Estimates from a network trained on simulations for possibly hypothetical materials (not simulated directly).

When a film of Ca (001) on SrO-terminated cubic perovskite-structured SrTiO3 (001) is calculated with ML-r²SCAN+rVV10 (remark: this method failed a lab check), the ideal work of separation is 1.20 J m-2.
When Sc2HfN3 in I4/mmm is calculated with ML-r²SCAN+rVV10, the bulk modulus is 242 GPa.
When Cu3PtPd3 in R-3 is calculated with ML-r²SCAN, the estimated band gap Eg is 0.00 eV.
When amorphous Co97Al3 oxide is calculated with ML-r²SCAN (remark: a learned potential made the glass), the static relative permittivity εr is 13.5.
When N on S's site in Rb2S2 in P-62m (in the growth that favours it most) is calculated with ML-r²SCAN+rVV10 with HSE06 band edges (remark: further charges may be stable), the defect formation enthalpy with the Fermi energy at midgap is 3.54 eV.
We ran ML-r²SCAN with hybrid band edges on a-Zr0.9Ba0.1O1.9/monolayer MoSe2 (remark: a learned potential made the glass; this method failed a lab check) and found that its conduction band discontinuity (barrier for electrons) is 1.96 eV.
When the (110) surface of GdNiSb in F-43m (from the bulk band edges) is calculated with ML-HSE, the ionization energy is 3.71 eV.
When the Li_Cd defect in CdAg2GeSe4 in I-42m is calculated with ML-r²SCAN+rVV10 with HSE06 band edges (remark: further charges may be stable), the transition level ε(0/−1) measured from the VBM is 0.05 eV.